Estimates, from a fitted model

For each compound: ML-estimated band gap [eV]; ML-estimated θ_D [kelvin]; ML-estimated volume per atom [Å^3]
Ti3Sc4S6O6, 1.23 439 15.40
Hg2Se4Si, 1.61 170 25.6
Ga0.997B0.003N, 3.37 636 11.43
MgIn2Se2Te0.15S1.85, 2.14 214 25.8
WPb2SeO7, 3.68 213 15.37
Ge0.1Te0.2Pb0.8Se0.9, 0.46 155 29.6
Ni2CdGeO4 (Pmn21, orthorhombic), 1.91 378 11.81
VLuTm6O13, 2.95 406 13.20
Sr2VSe6Bi, 0.84 183 26.6
NaCl0.96Br0.04, 8.17 307 22.7
Ag2ZnGeSe3.18S0.82, 1.79 205 23.7
Tl2CdO4, 1.88 241 14.34
YH6Br3Bi2, 1.72 155 20.0
Al0.85Ga0.15As0.74Sb0.26 (F-43m, cubic), 1.73 348 24.2
LiMgPS4 (Ama2, orthorhombic), 3.49 339 20.5
SnSe0.02S0.98, 1.10 222 24.5